A fitted model's guesses for possibly hypothetical materials (not first-principles results)

| crystal | space group | method | estimated band gap [eV] |
|---|---|---|---|
| TlCe7Br12 | R-3 | ML-HSE06 | 0.1 |